Machine-learning estimates, not calculations

compound  functional  remark  W_sep [J m⁻²]
LuIr2(100)/Li(100) interface  surrogate r²SCAN+rVV10  -  2.79
Na(110) on LaScO3(100) (orthorhombic perovskite structure)  surrogate r²SCAN+rVV10  this method failed a lab check: a work of adhesion's change between two substrates  0.68
Ni3S2(01-12)/Cr3C2(001) interface  surrogate r²SCAN+rVV10  -  3.79
Nb3Ge(111)/BaGeF6(11-20) interface  surrogate r²SCAN+rVV10  this method failed a lab check: work of separation  0.84
TiO2(112) [I4_1/amd]/Rh2O3(100) interface  surrogate r²SCAN+rVV10  -  2.03
Ti3AlC2(0001)/MoP2(010) interface  surrogate r²SCAN+rVV10  -  3.54
PtSn2(111)/HfTe5(010) interface  surrogate r²SCAN+rVV10  -  0.34
Bi(0001)/Ru(10-10) interface  surrogate r²SCAN+rVV10  -  2.23